Estimates for ideal, clean interfaces

{"compound": "cubic TiIr₃(111) deposited on tetragonal CuBSe₂(103)", "method": "ML-predicted r²SCAN+rVV10", "remark": "this method failed a lab check: work of separation", "work of separation [J/m²]": 1.85}
{"compound": "Fdd2 PdF4(110) on P63/mmc MoSe2(0001)", "method": "ML-predicted r²SCAN+rVV10", "work of separation [J/m²]": 0.61}
{"compound": "bcc Na(110) deposited on tetragonal HfO₂(001)", "method": "ML-predicted r²SCAN+rVV10", "remark": "this method failed a lab check: work of separation", "work of separation [J/m²]": 0.87}
{"compound": "Cmcm Y3Ge4(001) on Pcca BiGaO3(100)", "method": "ML-predicted r²SCAN+rVV10", "remark": "this method failed a lab check: work of separation", "work of separation [J/m²]": 2.29}
{"compound": "fcc Co(100) deposited on 2H-AgAlO₂(112̄0)", "method": "ML-predicted r²SCAN+rVV10", "remark": "this method failed a lab check: work of separation", "work of separation [J/m²]": 1.62}
{"compound": "orthorhombic Ni₂Ge(100) deposited on hexagonal CdSe(112̄0)", "method": "ML-predicted r²SCAN+rVV10", "remark": "this method failed a lab check: work of separation", "work of separation [J/m²]": 1.1}
{"compound": "cubic Mo₃Ge(111) deposited on rhombohedral TlBiS₂(0001)", "method": "ML-predicted r²SCAN+rVV10", "remark": "this method failed a lab check: work of separation", "work of separation [J/m²]": 1.68}
{"compound": "hexagonal Ti(0001) deposited on hexagonal YGa₂(101̄1)", "method": "ML-predicted r²SCAN+rVV10", "work of separation [J/m²]": 3.1}
{"compound": "trigonal SiO₂(101̄0) deposited on pyroxene-type BiGaO₃(100)", "method": "ML-predicted r²SCAN+rVV10", "work of separation [J/m²]": 2.97}
{"compound": "hexagonal HfB₂(101̄1) deposited on rock-salt HoS(100)", "method": "ML-predicted r²SCAN+rVV10", "work of separation [J/m²]": 1.75}
{"compound": "hexagonal Nb₂AlC(0001) deposited on hexagonal Ni₃N(0001)", "method": "ML-predicted r²SCAN+rVV10", "work of separation [J/m²]": 5.64}
{"compound": "I4/mmm Na4OI2(001) on Fm-3m KBr(100)", "method": "ML-predicted r²SCAN+rVV10", "work of separation [J/m²]": 0.33}
{"compound": "cubic HfW₂(111) deposited on orthorhombic PtF₄(010)", "method": "ML-predicted r²SCAN+rVV10", "remark": "this method failed a lab check: work of separation", "work of separation [J/m²]": 7.88}
{"compound": "cubic CdF₂(110) deposited on orthorhombic HfGeTe₄(010)", "method": "ML-predicted r²SCAN+rVV10", "work of separation [J/m²]": 0.32}
{"compound": "orthorhombic AlGaN₂(010) [wurtzite (10-10)] deposited on foordite SnNb₂O₆(100)", "method": "ML-predicted r²SCAN+rVV10", "work of separation [J/m²]": 0.77}
{"compound": "c-BN(110) deposited on tetragonal SnF₄(001)", "method": "ML-predicted r²SCAN+rVV10", "work of separation [J/m²]": 0.22}